Machine-learning estimates, not calculations

crystal, space group, system, theory, result
diamond cubic Si, Fd-3m, complex of the Ag_Si substitutional defect and the P-on-Si substitution at nearest-neighbour separation, ML-estimated HSE06, fixed-charge binding energy (q = +1) 0.68 eV
bulk hexagonal BN, -, Sr atom occupying a B site beside a C atom occupying a N site, ML-predicted HSE06, reaction energy gain for C_N(0) + Sr_B(+1) → C_N–Sr_B(+1) 1.59 eV